Surrogate-model predictions

crystal & theory & remark & separation work [J/m²] \\
\hline
face-centered cubic gold (111) grown on cubic SrMg (100) & ML-estimated r2SCAN+rVV10 & - & 2.65 \\
tetragonal ditantalum boride (101) grown on orthorhombic Cu$_3$AsS$_4$ (010) & ML-estimated r2SCAN+rVV10 & this method failed a lab check: work of separation & 3.74 \\